A fitted model's guesses for real and hypothetical materials (not simulated directly)

bilayer MoCoIO₆ by ML-r2SCAN+rVV10 (remark: this method failed a lab check) -> work of adhesion (W$_{ad}$) 0.57 J m⁻²
bilayer CuBr(OF) by ML-r2SCAN+rVV10 (remark: this method failed a lab check) -> work of adhesion (W$_{ad}$) 0.31 J m⁻²